Rough figures, taken from calculations and perturbed at random

Carbon at a gallium site paired with iron on the gallium site in wurtzite GaN was studied in approximate HSE06, where its transition level for +2/+1 relative to the VBM equals 0.27 eV.